Surrogate-model predictions

Task: estimate the surrogate r2SCAN+rVV10 result for Fddd RuAl2(111) on P3121 Te(10-10).
Answer: work of separation 1.7 J/m^2

Q: What does surrogate r2SCAN+rVV10 give for the Cu (111) (Fm-3m)/Mo3B2 (100) (P4/mbm) interface?
A: The work of separation is 4 J/m^2.

Task: estimate the surrogate r2SCAN+rVV10 result for the Ti3Ge (101) (I-4)/MoO2 (101) (P42/mnm) interface.
Answer: work of separation 4 J/m^2

Task: estimate the surrogate r2SCAN+rVV10 result for the Co2B (110) (I4/mcm)/GeAsSe (001) (Pnna) interface (remark: this method failed a lab check: work of separation).
Answer: work of separation 1.9 J/m^2

Task: estimate the surrogate r2SCAN+rVV10 result for the Y3Ge4 (001) (Cmcm)/InGaN2 (100) (Pmc21) [wurtzite (11-20)] interface (remark: this method failed a lab check: work of separation).
Answer: work of separation 2.1 J/m^2

Task: estimate the surrogate r2SCAN+rVV10 result for the Pd3Te2 (010) (Cmcm)/Y2S3 (10-1) (P21/m) interface (remark: this method failed a lab check: work of separation).
Answer: work of separation 0.9 J/m^2

Task: estimate the surrogate r2SCAN+rVV10 result for F-43m AlAs(111)A on P63mc CdS(0001)A.
Answer: work of separation 1.4 J/m^2

Q: What does surrogate r2SCAN+rVV10 give for C2/m NbTe2(20-1) on Pm-3m HoRh(110)?
A: The work of separation is 1.6 J/m^2.

Q: What does surrogate r2SCAN+rVV10 give for the CaI2 (0001) (P-3m1)/Zn2V2O7 (110) (C2/m) interface?
A: The work of separation is 0.2 J/m^2.

Task: estimate the surrogate r2SCAN+rVV10 result for Pm-3m CuAu3(111) on P63/mmc Na3As(0001) (remark: this method failed a lab check: work of separation).
Answer: work of separation 1.1 J/m^2

Task: estimate the surrogate r2SCAN+rVV10 result for the CoSi2 (111) (Fm-3m)/CaMoO4 (101) (I41/a) interface (remark: this method failed a lab check: work of separation).
Answer: work of separation 0.8 J/m^2

Q: What does surrogate r2SCAN+rVV10 give for I-42d AgGaS2(101) on I-42d ZnCN2(110)?
A: The work of separation is 1.1 J/m^2.

Q: What does surrogate r2SCAN+rVV10 give for the Mg (10-11) (P63/mmc)/PtSi (100) (Pnma) interface?
A: The work of separation is 2.5 J/m^2.

Q: What does surrogate r2SCAN+rVV10 give for the Y2BiO2 (101) (I4/mmm)/GaP (111)B (F-43m) interface (remark: this method failed a lab check: work of separation)?
A: The work of separation is 1.6 J/m^2.

Q: What does surrogate r2SCAN+rVV10 give for Pnma Ru2Si(010) on Fm-3m Au(100)?
A: The work of separation is 3.1 J/m^2.

Task: estimate the surrogate r2SCAN+rVV10 result for the Cu (110) (Fm-3m)/La2Zr2O7 (110) (Fd-3m) interface (remark: this method failed a lab check: work of separation).
Answer: work of separation 0.9 J/m^2

Q: What does surrogate r2SCAN+rVV10 give for Fm-3m Ac(111) on Fm-3m PtIn2(111)?
A: The work of separation is 1.9 J/m^2.

Q: What does surrogate r2SCAN+rVV10 give for the W (111) (Pm-3n)/AgBr (111) (Fm-3m) interface (remark: this method failed a lab check: work of separation)?
A: The work of separation is 2.1 J/m^2.

Q: What does surrogate r2SCAN+rVV10 give for P-3m1 PdTe2(0001) on P6322 Ni3N(0001)?
A: The work of separation is 2.4 J/m^2.

Q: What does surrogate r2SCAN+rVV10 give for the LaRh (001) (Cmcm)/SnS (100) (Pnma) interface (remark: this method failed a lab check: work of separation)?
A: The work of separation is 1.5 J/m^2.

Q: What does surrogate r2SCAN+rVV10 give for Pnma ZrPtGe(101) on Fm-3m TbAs(100)?
A: The work of separation is 1.8 J/m^2.

Task: estimate the surrogate r2SCAN+rVV10 result for the TaSb2 (001) (C2/m)/LaMg3 (111) (Fm-3m) interface.
Answer: work of separation 2.7 J/m^2

Q: What does surrogate r2SCAN+rVV10 give for F-43m BN(100) on R-3m Bi2Te2Se(0001)?
A: The work of separation is 0.4 J/m^2.

Task: estimate the surrogate r2SCAN+rVV10 result for the Ti (10-11) (P63/mmc)/RbTbSe2 (10-11) (R-3m) interface (remark: this method failed a lab check: work of separation).
Answer: work of separation 1.5 J/m^2